Dy6MgMn6Ni3Ru5 (space group Cmmm)
functional: ML-DFT-r2SCAN
spectral reflectance R(λ) at 633 nm: 57 %

V2Al3Cr (space group No. 65)
functional: ML-DFT-r2SCAN
spectral reflectance R(λ) at 633 nm: 54 %

La3Ni2Zn4 (space group No. 12)
functional: ML-DFT-r2SCAN
spectral reflectance R(λ) at 633 nm: 63 %

Ti2Zn2Co2Pt3 (space group Amm2)
functional: ML-DFT-r2SCAN
spectral reflectance R(λ) at 633 nm: 57 %